Approximate values: calculated results with some random noise added.

The E_b (> 0 is attractive) for C_Ga[+1] + S_N[+1] → (C_Ga–S_N)[+2] for C on Ga's site next to S on N's site in wurtzite GaN (P63mc), according to approximate HSE, is about 0.89 eV.
The table lists the approximate r2SCAN+rVV10 with HSE06 band edges CBM of Mo0.5W0.5Se2 relative to BiITe for Mo0.5W0.5Se2 on BiITe as about 1.19 eV.
For a PdAs2 (100) (Pa-3) contact to InGaAs2 (100) (P-4m2) [zincblende (110)] (remark: this method failed a lab check: a barrier's change between two metals on one substrate), the n-type Schottky barrier height expected from approximate r2SCAN+rVV10 with HSE06 band edges is about 0.3 eV.
The approximate r2SCAN+rVV10 value of the interface separation energy for ScAl3C3 (0001) (P6_3/mmc) on a CsAu (110) (Pm-3m) substrate is 1.56 J/m^2.
Method: approximate r²SCAN; property: impurity segregation energy (interface minus bulk Si0.75Ge0.25); structure: O as an interstitial at the interface of Si0.75Ge0.25 on Si(110) (1.19×10¹⁴ per cm²) (remark: the alloy is an ordered stand-in); value: about 0.00 eV.
Method: approximate HSE; property: impurity segregation energy (interface minus bulk Al0.25Ga0.75N); structure: O in place of N at the interface of Al0.25Ga0.75N on GaN(0001) (2.85×10¹⁴ per cm²); value: about 0.02 eV.
Going by approximate r²SCAN, the migration energy (E_m) for three-dimensional transport for vacancy-assisted diffusion of substitutional chlorine on oxygen sites in lanthanum aluminium oxide (LaAlO3) (No. 167, rhombohedral, 3+ charge state) (remark: The guest and the vacancy have formal charges of one sign, so they may repel, and be kept together only by the definition) should be about 1.1 eV.
Estimated charge-state transition level (+1/0) referenced to the VBM for a vacancy of O next to a vacancy of O in HfZrO4 (Pc, an ordered alloy) (approximate HSE): about 3.8 eV.
Property: vacancy–solute binding energy (positive values indicate attraction); system: vacancy-assisted diffusion of substitutional magnesium on copper sites in copper (Cu) (No. 225, fcc); approximate r²SCAN value: 0.22 eV.
Note on a substitutional zinc impurity at the gallium site paired with a substitutional magnesium impurity at the gallium site in β-gallium sesquioxide (No. 12) (remark: the host may rearrange around Mg_Ga–Zn_Ga(+1)): charge-state transition level (+1/0) referenced to the VBM with approximate HSE is about 0.59 eV.
For Cu_i diffusion in ordered Si0.5Ge0.5 (No. 216, ordered zinc-blende, neutral charge state, unpaired electrons: 1) (remark: At the lowest form or the saddle a carrier is only weakly bound, and spreads over much of the supercell; The lowest form's or the saddle's largest moves, in the smaller cell and then in HSE06, add up to over 0.8 Å, so HSE06's value is less sure), the approximate r²SCAN migration energy (E_m) for three-dimensional transport is 0.3 eV.
For 1L-WSeTe/1L-PtSe2, we find the approximate r2SCAN+rVV10 with HSE06 band edges CBM of WSeTe relative to PtSe2 to be 1.05 eV.
